Machine-learning estimates for real and hypothetical materials (not simulated directly).

We ran ML-r²SCAN+rVV10 on a stack of two Ta₃SiTe₆ monolayers (remark: this method failed a lab check) and found that its work of separation is 0.362 J/m².
When a stack of two RuO(OH) monolayers is calculated with ML-r²SCAN+rVV10 (remark: this method failed a lab check), the work of separation is 0.815 J/m².
When bilayer ZnAl2S4 is calculated with ML-r²SCAN+rVV10 (remark: this method failed a lab check), the work of separation is 0.449 J/m².
When a stack of two TaSeS₃ monolayers is calculated with ML-r²SCAN+rVV10 (remark: this method failed a lab check), the work of separation is 0.303 J/m².
When bilayer Ta2NiSe6 is calculated with ML-r²SCAN+rVV10 (remark: this method failed a lab check), the work of separation is 0.336 J/m².
When a stack of two Ta₃IrS₈ monolayers is calculated with ML-r²SCAN+rVV10 (remark: this method failed a lab check), the work of separation is 0.343 J/m².
When bilayer GdCCl is calculated with ML-r²SCAN+rVV10 (remark: this method failed a lab check), the work of separation is 0.250 J/m².
When a stack of two PtBr₂ monolayers is calculated with ML-r²SCAN+rVV10 (remark: this method failed a lab check), the work of separation is 0.270 J/m².